Q: What does ML-r2SCAN give for Ir2In3 [P63/mmc]?
A: The modulus of rigidity (G) is 43.0 GPa.

Q: What does ML-r2SCAN give for Ta2Fe4CrGe [P4/mmm]?
A: The modulus of rigidity (G) is 106 GPa.